According to ML-HSEsol, Al3 As3 Be1 Se1 (Pmn2<sub>1</sub>, no. 31) has an atomic volume of 21 Å3/atom.

At the ML-r2SCAN+rVV10 level, Tl3NpSn2Se6 (C2/m) shows a density of states at the Fermi level of 0.43 per eV per atom.

At the ML-DFT-r2SCAN level, RhAs2 (Pa-3) shows a F<sub>vib</sub>(1000 K) of -348 meV per atom.

At the ML-DFT-r2SCAN level, SrRuGe3 (I4mm) shows a figure of merit ρλ along the optimal transport axis of 15 ×10⁻¹⁶ Ω m².